# ML estimates for real and hypothetical materials (not simulated directly)

1. TaHfTe4 [#10]: ML-r2SCAN+rVV10 modulus of elasticity in shear 22.6 GPa
2. MgAuSn4 [P4/mmm]: ML-r2SCAN modulus of elasticity in shear 9.4 GPa
3. Al4Cu4Nb5 [#87]: ML-r2SCAN modulus of elasticity in shear 84 GPa
4. Ga2In5Si [#140]: ML-r2SCAN modulus of elasticity in shear 9.8 GPa